ML-RPBE gives TaPd4Zn5(105) surface (No. 123) a N adsorption energy (RPBE) of -0.94 eV.

ML-r²SCAN gives Ca3Cu3NiGe6 (No. 136) an intraband plasma frequency of 4.33 eV.